# Approximate values from a learned model for real and hypothetical materials (not calculations)

At the ML-r²SCAN+rVV10 with HSE06 band edges level, Ir(001) on CaO(001) (rock salt structure) shows an n-type Schottky barrier of 2.9 eV. According to ML-r²SCAN+rVV10 with HSE06 band edges, the Re (0001)/Li2CO3 (001) (zabuyelite type) interface has an n-type Schottky barrier of 3.9 eV. According to ML-r²SCAN+rVV10 with HSE06 band edges, the Y (0001)/CaZrO3 (001) (orthorhombic perovskite type) interface has an n-type Schottky barrier of 0.7 eV. According to ML-r²SCAN+rVV10 with HSE06 band edges, the Ni (111)/Ga2O3 (11−20) (corundum structure) interface has an n-type Schottky barrier of 1.0 eV. According to ML-r²SCAN+rVV10 with HSE06 band edges, the Os (0001)/MgTiO3 (0001) (ilmenite type) interface has an n-type Schottky barrier of 2.1 eV. At the ML-r²SCAN+rVV10 with HSE06 band edges level, Pd(001) on YPO4(100) (zircon structure) shows an n-type Schottky barrier of 4.2 eV. At the ML-r²SCAN+rVV10 with HSE06 band edges level, the AgMg (110)/NaF (110) (rock salt type) interface shows an n-type Schottky barrier of 2.0 eV. At the ML-r²SCAN+rVV10 with HSE06 band edges level, Bi(0001) on Sr-ended SrHfO3(010) (orthorhombic perovskite structure) shows an n-type Schottky barrier of 3.6 eV. According to ML-r²SCAN+rVV10 with HSE06 band edges, the TiN (001)/Al2O3 (11−20) (corundum structure) interface has an n-type Schottky barrier of 2.5 eV. At the ML-r²SCAN+rVV10 with HSE06 band edges level, the Pb (001)/LiYF4 (101) (scheelite type) interface shows an n-type Schottky barrier of 3.9 eV. At the ML-r²SCAN+rVV10 with HSE06 band edges level, the Au (001)/BeO (11−20) (wurtzite type) interface shows an n-type Schottky barrier of 5.6 eV. According to ML-r²SCAN+rVV10 with HSE06 band edges, Sb(0001) on LaAlO3(10−10) (rhombohedral perovskite structure) has an n-type Schottky barrier of 2.2 eV. At the ML-r²SCAN+rVV10 with HSE06 band edges level, W(110) on K-ended KMgF3(001) (cubic perovskite structure) shows an n-type Schottky barrier of 5.6 eV. At the ML-r²SCAN+rVV10 with HSE06 band edges level, Co(0001) on Y2Si2O7(111) (thortveitite structure) shows an n-type Schottky barrier of 2.5 eV. According to ML-r²SCAN+rVV10 with HSE06 band edges, the Cu3Au (111)/V2O5 (001) (shcherbinaite type) interface has an n-type Schottky barrier of 0.5 eV. According to ML-r²SCAN+rVV10 with HSE06 band edges, the Pd (111)/NaTaO3 (001) (orthorhombic perovskite type) interface has an n-type Schottky barrier of 0.8 eV. At the ML-r²SCAN+rVV10 with HSE06 band edges level, the CuPd (110)/AlF3 (11−20) (rhombohedral trifluoride type) interface shows an n-type Schottky barrier of 1.9 eV. According to ML-r²SCAN+rVV10 with HSE06 band edges, the RuAl (110)/Ga2O3 (100) (β-gallia structure) interface has an n-type Schottky barrier of 0.3 eV. At the ML-r²SCAN+rVV10 with HSE06 band edges level, the Sn (100)/CeO2 (111) (fluorite type) interface shows an n-type Schottky barrier of 0.8 eV. At the ML-r²SCAN+rVV10 with HSE06 band edges level, Os(0001) on Mg-ended KMgF3(001) (cubic perovskite structure) shows an n-type Schottky barrier of 5.1 eV. At the ML-r²SCAN+rVV10 with HSE06 band edges level, the CuAu (101)/La-terminated La2SiO5 (010) (X1 oxyorthosilicate type) interface shows an n-type Schottky barrier of 2.9 eV. According to ML-r²SCAN+rVV10 with HSE06 band edges, the Ag (001)/Li3PO4 (110) (lithiophosphate type) interface has an n-type Schottky barrier of 4.6 eV. According to ML-r²SCAN+rVV10 with HSE06 band edges, In(101) on Y2Si2O7(111) (thortveitite structure) has an n-type Schottky barrier of 2.3 eV. At the ML-r²SCAN+rVV10 with HSE06 band edges level, the Sb (0001)/Sr-terminated SrZrO3 (101) (orthorhombic perovskite type) interface shows an n-type Schottky barrier of 3.1 eV. At the ML-r²SCAN+rVV10 with HSE06 band edges level, the Bi (0001)/Cu2O (111) (cuprite type) interface shows an n-type Schottky barrier of 0.9 eV. At the ML-r²SCAN+rVV10 with HSE06 band edges level, the Pd (111)/Li-terminated LiAlO2 (101) (γ-LiAlO2 type) interface shows an n-type Schottky barrier of 3.4 eV. According to ML-r²SCAN+rVV10 with HSE06 band edges, the Sc (0001)/Ta2O5 (100) (B-type pentoxide type) interface has an n-type Schottky barrier of 0.6 eV. At the ML-r²SCAN+rVV10 with HSE06 band edges level, Sn(100) on LaScO3(001) (orthorhombic perovskite structure) shows an n-type Schottky barrier of 2.3 eV. According to ML-r²SCAN+rVV10 with HSE06 band edges, Co(0001) on LaInO3(100) (orthorhombic perovskite structure) has an n-type Schottky barrier of 1.4 eV. According to ML-r²SCAN+rVV10 with HSE06 band edges, the CuAu (101)/ZrO2 (210) (polar orthorhombic hafnia structure) interface has an n-type Schottky barrier of 2.4 eV. At the ML-r²SCAN+rVV10 with HSE06 band edges level, the Ta (110)/SrMoO4 (112) (scheelite type) interface shows an n-type Schottky barrier of 0.7 eV. According to ML-r²SCAN+rVV10 with HSE06 band edges, the La (111)/ZrO2 (001) (tetragonal zirconia structure) interface has an n-type Schottky barrier of 0.8 eV.